Estimates, from a fitted model

For each compound: ML-estimated hardness [GPa]; ML-estimated bulk modulus B [gigapascals]
B6N7 (R-3m, no. 166) | 27.1 74
HgAgSbS3 (Cc, no. 9) | 1.05 30.1
Hg2GaMn2RbSe6 | 1.51 33.8
AgCd2AlSe4 | 1.59 53
TaBiY2O7 | 6.6 136
YSiPb (P63mc, no. 186) | 2.54 67
NbYb2LaO7 | 9.3 144
CoHo2Ge2 | 6.3 101